Properties predicted by machine learning for known or invented materials (not calculations):

Crystal, Space group, Method, Predicted band gap [eV]
tetragonal Ca2Al25Cu2Rh5 intermetallic, No. 141, ML-r2SCAN, 0.00